Estimates, from a fitted model

For each compound: ML-estimated band gap [eV]; ML-estimated polycrystalline bulk modulus [GPa]
NdBiCr2O6: 1.9 167
Ba1 Cd1 Lu1 Se4: 2.2 41.4
monoclinic AsTe1.7Se0.3 [C2]: 0.60 31.0
Cs1 La1 S3 Zn1: 3.5 26.6
Cl18 Cs6 I2 Mn1 Pd3: 1.6 14.5
C32 Cu1 I16 N8: 1.9 11.3
As2 Ge1 Se8 Sr3: 1.4 33.6
YCuOSe0.9S0.1: 2.6 90
Ag0.8Cs0.2Ta3Se2O12: 3.7 70
La3CuGeTe7: 1.0 44.1
Rb4 Si1 Te4: 2.3 12.8
Br2 O2 Sr2 Zn1: 3.6 49.9
Fe0.2Co1.8GeO4: 3.0 181
Zn8TeS7 [F-43m]: 3.1 75
Ga1.98Cu0.02O3: 4.8 189
Se8 Te21: 0.69 19.4
Ni3H2Se3S10: 1.4 26.5
Sr2AuN0.95P0.05: 0.54 53
EuHgGe0.95Zr0.05Se4: 2.0 36.3
Ca0.5KSn1.5O4: 3.9 100
Y0.04Bi0.96PdO2.968: 0.62 116
B2Mo0.92V0.08Pb6O12: 2.8 44.0
Cu4 Ga2 La6 S18 W1: 1.7 66
orthorhombic Cs2 S2 Zn1 [Ibam]: 4.0 21.7